Machine-learning estimates, not calculations

When Rh(110) grown on NbPd<sub>3</sub>(112) is calculated with ML-predicted r²SCAN+rVV10, the work of separation per unit area is 4.4 J/m^2.